# Values estimated by a neural network (not simulated directly)

| compound | symmetry | method | localized surface plasmon resonance quality factor −ε$_1$/ε$_2$ at 633 nm |
|---|---|---|---|
| HfMgTiAlZn22 | P-1 | ML-DFT (r2SCAN) | 0.10 |